ML-DFT (r2SCAN) gives TiTaCr (Imma) a spectral extent of optical hyperbolicity of 0.000 eV. ML-DFT (r2SCAN) gives Ba2Au3Sn (Pmm2) a reflectivity for light of wavelength 450 nm of 40.9 %. ML-hybrid DFT (HSE06) gives the TiOBr (001) surface (Pmmn) (from the bulk band edges) an electron affinity of 4.06 eV. ML-DFT (r2SCAN) predicts that C5H4ClN3O2 (Pnma) has a single-crystal elastic constant C33 of 28 GPa.